Output of a DFT surrogate.

ML-r²SCAN+rVV10 with HSE06 band edges gives the P-3m1 MgCl2(0001)/I-42d CdSiAs2(101) heterojunction a valence offset (film less substrate) of -4.25 eV.
ML-HSE06 gives silicon yttrium tantalum oxynitride glass (Y/(Si+Y+Ta) = 0.43, Ta/(Si+Y+Ta) = 0.06, N/(N+O) = 0.22) (remark: a learned potential made the glass) an estimated gap with tail states of 4.41 eV.